Estimated by a model fitted to DFT

When Zn on Si's site next to interstitial N in α-quartz SiO2 is calculated with surrogate HSE06, the binding energy associated with Zn_Si(0) + N_i(+2) → Zn_Si–N_i(+2) is 2.97 eV. We ran estimated HSE06 on F at an interstitial site paired with the Te-on-N substitution at nearest-neighbour distance in wurtzite GaN and found that its binding energy (positive if they attract) (Te_N(+1) + F_i(-1) → Te_N–F_i(0)) is 0.88 eV. When a beryllium interstitial paired with a sodium atom at an interstitial site in diamond cubic Si is calculated with ML-estimated HSE06, the binding energy (positive if they attract) (Be_i(0) + Na_i(+1) → Be_i–Na_i(+1)) is 0.41 eV. We ran surrogate HSE06 on the Bi_Ge-C_i pair in diamond-cubic Ge and found that its binding energy (Fermi level at mid-gap) is 0.36 eV. When O on N's site next to interstitial Cl in cubic BN is calculated with ML-HSE06, the energy released by the reaction O_N(+1) + Cl_i(+1) → O_N–Cl_i(+2) is -0.72 eV. When an extra, interstitial oxygen atom beside yttrium in place of one gallium atom in zinc-blende GaAs is calculated with surrogate HSE06, the Fermi-level-dependent binding energy at the valence band's top is 0.32 eV. When a complex of the Br-on-Se substitution and the Hf-on-Zn substitution at nearest-neighbour separation in zinc-blende ZnSe [F-43m] is calculated with estimated HSE06, the binding energy (Fermi level at the valence band's top) is -0.87 eV. We ran ML-HSE06 on the Ga_Si-Y_Si pair in beta-Si3N4 and found that its binding energy (positive if they attract) (between neutral defects) is 0.5 eV.